{"formula": "amorphous Si43Te57", "xc": "ML-r²SCAN+rVV10", "remark": "a learned potential made the glass", "density ρ [g/cm³]": 4.18}
{"formula": "amorphous Ag44Ga38Zn18 oxide", "xc": "ML-r²SCAN+rVV10", "remark": "a learned potential made the glass", "density ρ [g/cm³]": 6.21}
{"formula": "amorphous Ge–Te–Se–S (14 at.% Ge, 20 at.% Te, 21 at.% Se and 45 at.% S)", "xc": "ML-r²SCAN+rVV10", "remark": "a learned potential made the glass", "density ρ [g/cm³]": 3.72}
{"formula": "amorphous Nb–Y–B (75 at.% Nb, 8 at.% Y and 17 at.% B)", "xc": "ML-r2SCAN", "remark": "a learned potential made the glass", "density ρ [g/cm³]": 7.45}
{"formula": "amorphous Si-Bi-B-O-N (cation ratio Si:Bi:B = 70:20:10, N/(N+O) = 0.35)", "xc": "ML-r²SCAN+rVV10", "remark": "a learned potential made the glass", "density ρ [g/cm³]": 3.83}
{"formula": "amorphous indium tin germanium oxide (Sn/(In+Sn+Ge) = 0.17, Ge/(In+Sn+Ge) = 0.06)", "xc": "ML-r²SCAN+rVV10", "remark": "a learned potential made the glass", "density ρ [g/cm³]": 6.72}
{"formula": "amorphous S20Sb18Se43Te19", "xc": "ML-r²SCAN+rVV10", "remark": "a learned potential made the glass", "density ρ [g/cm³]": 4.70}
{"formula": "amorphous Hf–B (77 at.% Hf and 23 at.% B)", "xc": "ML-r2SCAN", "remark": "a learned potential made the glass", "density ρ [g/cm³]": 13.01}